Machine-learning estimates for real and hypothetical materials (not calculations)

LiAgAl2TiSi3O12 in P21
functional: ML-DFT-r2SCAN
electronic permittivity by r2SCAN: 2.76

La2MoO6 in No. 142
functional: ML-r2SCAN+U
electronic permittivity: 4.16

Ca2CoNbO6 in No. 11
functional: ML-DFT-r2SCAN
electronic permittivity by r2SCAN: 6.29

Bi2Ga4S9 in No. 165
functional: ML-DFT-HSE06
electronic permittivity: 8.7

Ti3TaB3O13 in No. 146
functional: ML-DFT-r2SCAN
electronic permittivity: 4.86

AlBSe3 in I-4m2
functional: ML-DFT-r2SCAN
electronic permittivity by r2SCAN: 6.35

GdNbO4 in No. 186
functional: ML-DFT-HSE06
electronic permittivity: 4.01

ThS2Cl2 in C2/m
functional: ML-DFT-r2SCAN
electronic permittivity by r2SCAN: 3.90